# Learned estimates of DFT results for materials that may not exist

With ML-HSE06 + SOC, we obtain for AlAs/Si0.125Ge0.875 on AlAs0.625P0.375(001) (remark: this method failed a lab check) a ΔE$_v$ (AlAs relative to Si$_{0.125}$Ge$_{0.875}$) of -1.16 eV.

Calculations on RuAl(110) on CaO(001) (rock salt structure) with ML-r²SCAN+rVV10 with HSE06 band edges yield an electron Schottky barrier of 2.47 eV.

Calculations on amorphous Ge24Se47Te15Ga14 with ML-DFT (r2SCAN) (remark: a learned potential made the glass) yield an ε(0) of 14.1.

With ML-hybrid DFT (HSE06), we obtain for the (110) facet of MnMg$_2$O$_4$ (#139) (from the bulk band edges) an ionization potential of 7.37 eV.

With ML-DFT (r2SCAN), we obtain for NaAcCe2N4 (Cmcm) a m$_h$ of 1.68 m_0.

With ML-r²SCAN+rVV10 with HSE06 band edges, we obtain for a P substitutional on Se ($\mathrm{P_{Se}}$) in SnBeAg$_2$Se$_4$ (#82) (remark: further charges may be stable) an E(0/−) - E$_{VBM}$ of 0.71 eV.

Calculations on Ir$_3$CoGa$_6$Mg$_8$ (#156) with ML-DFT (r2SCAN) yield a free-carrier plasma frequency of 3.73 eV.

With ML-DFT (r2SCAN), we obtain for Ca$_6$YbSbPd$_5$Pt (#216) a ΔE$_f$ of -0.82 eV atom⁻¹.

Calculations on an AgTa$_{0.25}$Sb$_{0.75}$O$_3$/PbSn$_{0.25}$Ti$_{0.75}$O$_3$ heterostructure grown on BiSc$_{0.75}$In$_{0.25}$O$_3$(001) with an ML model of a dielectric-dependent hybrid + SOC (remark: this method failed a lab check) yield a ΔE$_c$ (PbSn$_{0.25}$Ti$_{0.75}$O$_3$ relative to AgTa$_{0.25}$Sb$_{0.75}$O$_3$) of 0.91 eV.

With ML-r²SCAN+rVV10, we obtain for non-crystalline Ga$_{0.47}$Hf$_{0.25}$Si$_{0.15}$Zn$_{0.13}$O$_x$ (remark: a learned potential made the glass) a Young's modulus of elasticity of 108 GPa.

With ML-r²SCAN with HSE06 band edges, we obtain for a Li antisite on the U site ($\mathrm{Li_{U}}$) in LiUO$_6$As (#4) (in the growth that favours it most) (remark: further charges may be stable) a defect formation energy E^f for a mid-gap Fermi level of 5.55 eV.

With ML-hybrid DFT (HSE06), we obtain for YNaCs$_2$Br$_6$ (#166) an ε$_∞$ of 2.90.

Calculations on C$_3$H$_4$OMo$_2$Te (#2) with ML-r²SCAN+rVV10 yield a m$_h$ of 2.99 m_0.

Calculations on the (112) facet of MgAs$_2$ (#98) with ML-r²SCAN+rVV10 yield an ionization potential of 4.91 eV.

With ML-DFT (r2SCAN), we obtain for Ga$_{10}$Mg$_2$Y$_5$S$_{20}$ (#107) a predicted E$_g$ of 0.00 eV.

With ML-r²SCAN+rVV10, we obtain for Fm-3m CsF(100) on P4/mmm FePt(101) (remark: this method failed a lab check) an interface separation energy of 0.68 J/m2.